All results below come from a machine-learned surrogate that estimates what the named method would give; none is a calculation or measurement. Some random noise has been added.

Note that the estimated HSE06 defect-pair binding energy (all species neutral, positive for attraction) for substitutional Co on the Si site and S at a site normally held by Ge side by side in SiGe, ordered as zinc blende (the real alloy is random) is about 2.35 eV.
Estimated HSE06 predicts the capture energy (drop in energy on adding one neutral interstitial to the neutral cluster) for a single Li interstitial held at a vacant site bordered by three Zn in substitutional positions in Ge (Fd-3m) to be 1.3 eV.
For reference, the estimated HSE06 pair dissociation energy (energy needed to split the neutral pair into isolated neutral defects) for an interstitial C atom and In at a site normally held by Si in adjacent positions in the SiGe, ordered as zinc blende (the real alloy is random) lattice is 1.1 eV.
The estimated HSE06 number for the stepwise interstitial binding energy of an extra N atom between lattice sites bound to the vacancy-dopant cluster Bi2V in Ge (Fd-3m) (remark: all defects neutral) is about 1.96 eV.
For a system consisting of the 1NN complex of O occupying one Si site with one S atom in place of a host Si atom in silicon (remark: all defects neutral), the estimated HSE06 defect-pair binding energy is 2.0 eV.
Within estimated HSE06, the sequential binding energy (energy with which the preformed neutral cluster holds one further neutral interstitial) for the Co_i defect held at the vacancy-centred BV cluster in Si comes to 3.8 eV.
The table lists the estimated HSE06 capture energy (drop in energy on adding one neutral interstitial to the neutral cluster) for the complex formed when a single Na interstitial joins a single Be2V defect in Ge (Fd-3m) as about 2.50 eV.
The entry for Ni on a host lattice site with the Cr interstitial as its nearest neighbour in Ge (Fd-3m) records the estimated HSE06 association energy (energy released on pairing, with all species neutral) as 1.9 eV.
Entry for the nearest-neighbour configuration of the Fe interstitial and one Cl atom in place of a host Si atom in Si (Fd-3m): estimated HSE06 binding energy (neutral pair relative to its separate neutral parts, positive if bound) = 2.1 eV.
Result for the defect in Ge (Fd-3m) made by adding interstitial N to a single Sn3V defect (remark: all defects neutral), estimated HSE06 level, binding energy of the added interstitial: 2.9 eV.
Property: binding energy (energy released when two neutral defects form a neutral pair); system: one H atom in place of a host Ge atom adjacent to a substitutional Ti atom in germanium; estimated HSE06 value: 1.5 eV.
